Calculated results with some random noise added

{"compound": "monoclinic HfO2", "system": "S-Ti pair (SO–TiHf)", "method": "approximate DFT-HSE06", "trap level E_t − E_v (4+/2+) [eV]": 1.99}
{"compound": "4H-CSi", "system": "Ti-vacancy pair (TiSi–VSi)", "method": "approximate DFT-HSE06", "remark": "Ti_Si–v_Si(+1) can rearrange into a lower defect; Ti_Si–v_Si(0) can rearrange into a lower defect; Ti_Si–v_Si can rearrange into a lower defect", "trap level E_t − E_v (+/0) [eV]": -0.18}